ML-HSE06 + spin-orbit coupling predicts that In0.3125Ga0.6875As/In0.75Al0.25As on InP(001) (remark: this method failed a lab check) has a valence band lineup (first layer measured from the second layer) of 0.1 eV. ML-HSE06 + spin-orbit coupling gives In0.3125Al0.6875As0.4375Sb0.5625/Al0.875Ga0.125As0.3125Sb0.6875 on GaAs0.3125Sb0.6875(001) (remark: this method failed a lab check) a valence band lineup (first layer measured from the second layer) of 0.1 eV. ML-HSE06 + spin-orbit coupling gives the interface of Hg<sub>0.3125</sub>Cd<sub>0.125</sub>Mg<sub>0.5625</sub>S<sub>0.4375</sub>Se<sub>0.5625</sub> with In<sub>0.0625</sub>Ga<sub>0.9375</sub>As<sub>0.8125</sub>P<sub>0.1875</sub>, strained to GaAs (001) (remark: this method failed a lab check) a valence band lineup (first layer measured from the second layer) of -1.0 eV. ML-HSE06 + spin-orbit coupling predicts that Zn0.125Mg0.875S/In0.5Al0.375Ga0.125As on GaSb(001) (remark: this method failed a lab check) has a valence band lineup (first layer measured from the second layer) of -1.8 eV. ML-HSE06 + spin-orbit coupling predicts that the interface of SiGe (Ge content 53.125%) with SiGe (Ge content 81.25%), strained to GaAs (001) (remark: this method failed a lab check) has a valence band lineup (first layer measured from the second layer) of -0.2 eV. ML-HSE06 + spin-orbit coupling predicts that the interface of In<sub>0.625</sub>Al<sub>0.0625</sub>Ga<sub>0.3125</sub>P with AlGaAs (Al content 62.5%), strained to GaAs (001) (remark: this method failed a lab check) has a valence band lineup (first layer measured from the second layer) of -0.1 eV. ML-HSE06 + spin-orbit coupling gives AlAs0.75P0.25/In0.1875Ga0.8125P on InP(001) (remark: this method failed a lab check) a valence band lineup (first layer measured from the second layer) of -0.3 eV. ML-HSE06 + spin-orbit coupling gives AlP0.5625Sb0.4375/GaSb on GaSb(110) (remark: this method failed a lab check) a valence band lineup (first layer measured from the second layer) of -0.6 eV. ML-HSE06 + spin-orbit coupling predicts that the interface of In<sub>0.1875</sub>Ga<sub>0.8125</sub>As<sub>0.9375</sub>P<sub>0.0625</sub> with In<sub>0.125</sub>Al<sub>0.875</sub>P<sub>0.6875</sub>Sb<sub>0.3125</sub>, strained to InSb (001) (remark: this method failed a lab check) has a valence band lineup (first layer measured from the second layer) of 0.2 eV. ML-HSE06 + spin-orbit coupling gives GaAs0.9375Sb0.0625/Sn on GaAs(001) (remark: this method failed a lab check) a valence band lineup (first layer measured from the second layer) of -0.6 eV. ML-HSE06 + spin-orbit coupling predicts that the interface of SiGe (Ge content 90.625%) with HgZnS (Hg content 50%), strained to GaAs (001) (remark: this method failed a lab check) has a valence band lineup (first layer measured from the second layer) of 1.4 eV. ML-HSE06 + spin-orbit coupling gives the interface of InP with ZnMgSe (Zn content 6.25%), strained to GaSb (001) (remark: this method failed a lab check) a valence band lineup (first layer measured from the second layer) of 1.2 eV. ML-HSE06 + spin-orbit coupling gives AlP/In0.1875Al0.5Ga0.3125As on GaAs(110) (remark: this method failed a lab check) a valence band lineup (first layer measured from the second layer) of -0.8 eV. ML-HSE06 + spin-orbit coupling predicts that the interface of In<sub>0.25</sub>Ga<sub>0.75</sub>As<sub>0.125</sub>P<sub>0.875</sub> with GaAsP (P content 6.25%), strained to GaAs (001) (remark: this method failed a lab check) has a valence band lineup (first layer measured from the second layer) of -0.3 eV. ML-HSE06 + spin-orbit coupling gives the interface of In<sub>0.375</sub>Al<sub>0.0625</sub>Ga<sub>0.5625</sub>As<sub>0.25</sub>P<sub>0.75</sub> with MgS, strained to GaAs (001) (remark: this method failed a lab check) a valence band lineup (first layer measured from the second layer) of 2.2 eV. ML-HSE06 + spin-orbit coupling gives In0.0625Al0.9375As0.1875P0.8125/Zn0.25Cd0.125Mg0.625S0.875Te0.125 on GaAs(001) (remark: this method failed a lab check) a valence band lineup (first layer measured from the second layer) of 0.7 eV.